Neural-network predictions

ML-r2SCAN with hybrid band edges run on amorphous Ta0.9N0.1O2.4 on InAs (remark: a learned potential made the glass; this method failed a lab check) finished: CBO (barrier for electrons) = 2.51 eV